Rough figures, taken from calculations and perturbed at random.

In this work, the pair binding energy (energy released on pairing) for Fermi level at the valence band maximum for a nearest-neighbor Hf$_{Si}$–O$_{i}$ pair in β-trisilicon tetranitride (P6$_{3}$/m, no. 176) at the approximate HSE06 level is 0.9 eV.
For a nearest-neighbor As$_{Si}$–Sb$_{Si}$ pair in diamond cubic elemental silicon (Fd-3m, no. 227), the pair binding energy (energy released on pairing) for As$_{Si}$ (q = +1) + Sb$_{Si}$ (q = +1) + 2 e⁻ → (As$_{Si}$-Sb$_{Si}$) (q = 0) at the approximate HSE06 level of theory is about -0.2 eV.
Property: pair binding energy (energy released on pairing) for Si$_{Al}$ (q = +1) + Ti$_{Al}$ (q = -1) + e⁻ → (Si$_{Al}$-Ti$_{Al}$) (q = -1); system: a nearest-neighbor Si$_{Al}$–Ti$_{Al}$ pair in wurtzite aluminium nitride; approximate HSE06 value: about 0.97 eV.
As for a nearest-neighbor B$_{Si}$–H$_{i}$ pair in hafnium(IV) silicate (I4$_{1}$/amd, no. 141), the pair binding energy (energy released on pairing) for B$_{Si}$ (q = -1) + H$_{i}$ (q = +1) → (B$_{Si}$-H$_{i}$) (q = 0) with approximate HSE06 comes out at 1.3 eV.
Checked the approximate HSE06 pair binding energy (energy released on pairing) for Fermi level in the middle of the gap for a nearest-neighbor F$_{O}$–N$_{O}$ pair in baddeleyite-type hafnium(IV) oxide and got 0.8 eV.
For a nearest-neighbor Au$_{Si}$–V$_{Si}$ pair in elemental silicon-I, the pair binding energy (energy released on pairing) for Fermi level at the valence band maximum expected from approximate HSE06 is 2.38 eV.
System: a nearest-neighbor Au$_{Si}$–V$_{Si}$ pair in elemental silicon-I; functional: approximate r²SCAN; pair binding energy (energy released on pairing) for Au$_{Si}$ (q = -1) + V$_{Si}$ (q = 0) → (Au$_{Si}$-V$_{Si}$) (q = -1): about 3.79 eV.
The approximate HSE06 result for the pair binding energy (energy released on pairing) for Fermi level at the conduction band minimum of a nearest-neighbor Cd$_{Ga}$–Be$_{i}$ pair in wurtzite gallium mononitride (P6$_{3}$mc, no. 186) is 1.35 eV.
If approximate HSE06 is used for a nearest-neighbor S$_{O}$–V$_{O}$ pair in alpha-quartz silicon(IV) oxide, the resulting pair binding energy (energy released on pairing) for Fermi level in the middle of the gap is about 0.6 eV.
Within approximate HSE06, the pair binding energy (energy released on pairing) for Al$_{Ga}$ (q = 0) + P$_{N}$ (q = 0) → (Al$_{Ga}$-P$_{N}$) (q = 0) for a nearest-neighbor Al$_{Ga}$–P$_{N}$ pair in α-gallium mononitride comes to about -0.2 eV.
According to approximate HSE06, the pair binding energy (energy released on pairing) for Ti$_{Zr}$ (q = 0) + Y$_{Zr}$ (q = -1) → (Ti$_{Zr}$-Y$_{Zr}$) (q = -1) for a nearest-neighbor Ti$_{Zr}$–Y$_{Zr}$ pair in monoclinic zirconium(IV) oxide equals 0.35 eV.
The pair binding energy (energy released on pairing) for C$_{O}$ (q = +4) + F$_{O}$ (q = +1) → (C$_{O}$-F$_{O}$) (q = +5) for a nearest-neighbor C$_{O}$–F$_{O}$ pair in ordered Hf$_{0.5}$Zr$_{0.5}$O$_{2}$ (Pc, no. 7, modeled as an ordered alloy) (remark: the host may rearrange around C_O–F_O(+5); the host may rearrange around C_O(+4)), according to approximate PBE0, is about 0.19 eV.
